# A fitted model's guesses for known or invented materials

- CaOH·H2O in C2/m, no. 12: ML-r2SCAN+rVV10 bulk elastic modulus 47.9 GPa
- Zn2Ge2SbAs3 in C2, no. 5, at 300 K: ML-r2SCAN+rVV10 lattice thermal conductivity κ_pure of isotopically pure material 15.3 W m⁻¹ K⁻¹